Surrogate-model predictions

{"formula": "TaC", "sg": "Fm-3m", "case": "Ga migration by the vacancy mechanism, rock-salt, on C's site, paired with a vacancy of C", "xc": "ML-predicted r2SCAN", "long-range migration barrier [eV]": 4.15}
{"formula": "silicon", "case": "single Sb atom replacing Si and Ba substituting for Si on neighbouring sites", "xc": "ML-predicted HSE06", "binding energy of the pair in charge state 0 [eV]": 0.76}
{"formula": "GaN", "case": "Lu interstitial, q = +3, wurtzite", "xc": "ML-predicted r2SCAN", "activation energy for migration [eV]": 1.56}
{"formula": "C", "sg": "Fd-3m", "case": "extra Na atom between lattice sites adjacent to the C vacancy", "xc": "ML-estimated HSE06", "neutral-state association energy [eV]": 7.33}